Learned estimates of DFT results for possibly hypothetical materials (not simulated directly)

emplectite CuBiS<sub>2</sub>, Zn<sub>Cu</sub> defect; ML-r²SCAN+rVV10 with HSE06 band edges (remark: further charges may be stable); trap level E<sub>t</sub> − E<sub>v</sub> (0/-1) 1.35 eV
monoclinic zirconium tetrafluoride (P2<sub>1</sub>/c, no. 14), Li<sub>i</sub> defect; ML-r²SCAN with HSE06 band edges (remark: further charges may be stable); trap level E<sub>t</sub> − E<sub>v</sub> (+1/0) 6.95 eV
rhombohedral SnZn<sub>5</sub> (R32, no. 155); ML-DFT (r2SCAN); plasma energy ħω_p 8.54 eV
orthorhombic CuIrNi<sub>6</sub> (Cmmm, no. 65), (201) surface plane; ML-DFT (r2SCAN); γ<sub>surf</sub> 2.16 J/m^2
amorphous Sb37Zn24B21Al18 oxide; ML-r²SCAN+rVV10 (remark: a learned potential made the glass); mass density 4.83 g/cm^3
K3TlNp2Te6 (C2/m); ML-r²SCAN+rVV10; plasma energy ħω_p 0.93 eV
tetragonal SrCdMg<sub>2</sub>S<sub>4</sub> (I-42m, no. 121), interchange of one Mg atom and one Sr atom, charge: 0; ML-DFT (r2SCAN); formation energy of a close antisite pair 1.48 eV
MgIr4As2 (P42/nnm); ML-DFT (r2SCAN); plasma energy ħω_p 3.53 eV
Ba2BN2H (Pnma); ML-DFT (r2SCAN); average linear thermal expansion coefficient at 300 K 15.2 ppm/K
orthorhombic Al<sub>2</sub>O<sub>9</sub>Cr<sub>2</sub> (Pnnm, no. 58); ML-r²SCAN+U; K<sub>0</sub> 48.9 GPa
amorphous As50Sr34Mg9Ti7 oxide; ML-DFT (r2SCAN) (remark: a learned potential made the glass); ΔE<sub>f</sub> -2.56 eV atom⁻¹
La3Fe2N6 (I4/mmm); ML-hybrid DFT (HSE06); predicted electronic band gap 0.00 eV
rhombohedral silver iron sulfide (R3c, no. 161), (11-20) surface plane; ML-DFT (r2SCAN); γ<sub>surf</sub> 0.46 J/m^2
Ca2BeSiIn (C2); ML-r²SCAN+rVV10; formation energy per atom -0.39 eV atom⁻¹
In<sub>2</sub>Si<sub>2</sub>O<sub>7</sub> (110)/SrS (100) interface; ML-r²SCAN+rVV10 (remark: this method failed a lab check); work per unit area to separate the interface into two free surfaces 0.83 J/m^2
AgCl (110)/tetragonal BaTiO<sub>3</sub> (110) heterojunction, lattice match 3; ML-r²SCAN+rVV10 with HSE06 band edges; valence band offset of AgCl with respect to BaTiO<sub>3</sub> 0.49 eV
PrFeZn (P-62m), Fe and Zn on each other's sites, charge: 0; ML-DFT (r2SCAN); formation energy of a close antisite pair 0.32 eV
BaAgScS3 (Cmcm); ML-HSE06 with spin-orbit coupling where it matters, averaged at 300 K, over all directions; average effective mass of holes with the HSE06 hybrid functional 0.71 mₑ
monoclinic Sn<sub>8</sub>Zn<sub>8</sub>Ba<sub>3</sub>Te (C2/c, no. 15); ML-DFT (r2SCAN); predicted electronic band gap 0.00 eV
amorphous Mg0.7La0.3O0.84N0.21 on 4H-SiC; ML-r²SCAN with hybrid band edges (remark: a learned potential made the glass; this method failed a lab check); ΔE<sub>c</sub> (Mg<sub>0.7</sub>La<sub>0.3</sub>O<sub>0.84</sub>N<sub>0.21</sub> relative to 4H-SiC) -0.38 eV
tetragonal Al<sub>4</sub>Co<sub>5</sub>Mg (P4/mmm, no. 123), (001) surface plane; ML-DFT (r2SCAN); work function 3.48 eV
orthorhombic BiAuK<sub>2</sub> (Cmcm, no. 63); ML-r²SCAN and r²SCAN+rVV10; static ε<sub>r</sub> 13.2
rhombohedral Cu<sub>4</sub>MnO<sub>2</sub> (R-3, no. 148); ML-DFT (r2SCAN); formation energy per atom -0.64 eV atom⁻¹
trigonal WMnMgO<sub>6</sub> (P-31c, no. 163), at 300 K; ML-r²SCAN+U; isotopically pure lattice thermal conductivity 7.7 W/(m K)
monoclinic Co<sub>16</sub>CP<sub>15</sub> (Cm, no. 8), (310) surface plane; ML-DFT (r2SCAN); γ<sub>surf</sub> 1.51 J/m^2
FeAs<sub>2</sub> (001)/bcc W (100) interface, lattice match 4; ML-r²SCAN+rVV10 (remark: this method failed a lab check); work per unit area to separate the interface into two free surfaces 4.56 J/m^2
trigonal ZnCoHfSc (P-3m1, no. 164), neutral V<sub>Sc</sub> defect, Sc-rich; ML-DFT (r2SCAN); formation energy 2.40 eV
Re (0001)/GeSe monolayer contact; ML-r²SCAN+rVV10; work of separation without relaxation 2.69 J/m^2
rhombohedral Ca<sub>2</sub>BNi<sub>3</sub> (R-3m, no. 166), (10-11) surface plane; an ML model of the study of adsorption in HSE06+D4 (starting from r²SCAN's structures); ΔE_Cl* (HSE06+D4) -2.89 eV
trigonal Tm<sub>8</sub>C<sub>3</sub>S<sub>6</sub> (P-31m, no. 162); ML-r²SCAN+rVV10; formation energy per atom -1.87 eV atom⁻¹
cubic GeSe<sub>2</sub>O<sub>6</sub> (Pa-3, no. 205), As<sub>Ge</sub> defect, in the growth that favours it most; ML-r²SCAN with HSE06 band edges (remark: further charges may be stable); midgap formation energy -0.01 eV
K7Gd2AlO10 (P21/c); ML-DFT (r2SCAN); K<sub>0</sub> 55 GPa